Estimates from a network trained on simulations:

Task: estimate the ML-r2SCAN on a learned potential's paths result for Zn_i diffusion in hexagonal ZnSc2Ga2O7 (P63mc, hexagonal) (ion charge: 1, path: the easiest).
Answer: migration barrier 0.60 eV

Q: What does ML-r2SCAN on a learned potential's paths give for Sr diffusion via vacancies in orthorhombic Sr2Ga3Si (Fmmm, orthorhombic) (path: the easiest)?
A: The migration barrier is 1.54 eV.

Q: What does ML-r2SCAN on a learned potential's paths give for Ge diffusion via vacancies in trigonal Co4GaGe5 (P-3m1, trigonal) (path: the easiest)?
A: The migration barrier is 0.84 eV.

Q: What does ML-r2SCAN on a learned potential's paths give for O diffusion via vacancies in tetragonal IrO2 (P42/mnm, tetragonal) (path: the easiest)?
A: The migration barrier is 3.36 eV.

Task: estimate the ML-r2SCAN on a learned potential's paths result for Tc_i diffusion in orthorhombic CaTcB4 (Pbam, orthorhombic) (path: the easiest).
Answer: migration barrier 0.96 eV

Task: estimate the ML-HSE06 on a learned potential's paths result for Li diffusion via vacancies in monoclinic LiMnCl3 (C2/m, monoclinic) (ion charge: 2, path: the easiest).
Answer: migration barrier 0.36 eV

Task: estimate the ML-r2SCAN on a learned potential's paths result for Ba diffusion via vacancies in hexagonal perovskite Ba5Nb4O15 (ion charge: 2, path: the easiest).
Answer: migration barrier 1.05 eV

Q: What does ML-r2SCAN on a learned potential's paths give for P_i diffusion in orthorhombic Ba15Ge6P20 (Pnma, orthorhombic) (path: the easiest)?
A: The migration barrier is 1.00 eV.

Q: What does ML-r2SCAN on a learned potential's paths give for Al diffusion via vacancies in hexagonal AlGaO3 (P63/mmc, hexagonal) (ion charge: 3, path: the easiest)?
A: The migration barrier is 2.54 eV.

Q: What does ML-HSE06 on a learned potential's paths give for Ni diffusion via vacancies in monoclinic NiWO4 (ion charge: 2, path: the easiest)?
A: The migration barrier is 1.83 eV.

Task: estimate the ML-r2SCAN on a learned potential's paths result for O diffusion via vacancies in rhombohedral Sc6IO12 (R-3, rhombohedral) (ion charge: -2, path: the easiest).
Answer: migration barrier 1.03 eV

Q: What does ML-HSE06 on a learned potential's paths give for Se_i diffusion in monoclinic CsAuSnSe3 (C2/m, monoclinic) (path: the easiest)?
A: The migration barrier is 0.58 eV.

Q: What does ML-r2SCAN on a learned potential's paths give for Sr_i diffusion in cubic SrSnO3 (Pm-3m, cubic) (ion charge: 2, path: the easiest)?
A: The migration barrier is 1.05 eV.

Task: estimate the ML-r2SCAN on a learned potential's paths result for O diffusion via vacancies in tetragonal Ca3Al2O6 (I4/mmm, tetragonal) (ion charge: -2, path: the easiest).
Answer: migration barrier 0.63 eV

Task: estimate the ML-HSE06 on a learned potential's paths result for Bi diffusion via vacancies in orthorhombic BiGaSe3 (Ama2, orthorhombic) (ion charge: 1, path: the easiest).
Answer: migration barrier 1.14 eV

Q: What does ML-HSE06 on a learned potential's paths give for O diffusion via vacancies in monoclinic TlNbO4 (C2/m, monoclinic) (ion charge: -2, path: the easiest)?
A: The migration barrier is 0.57 eV.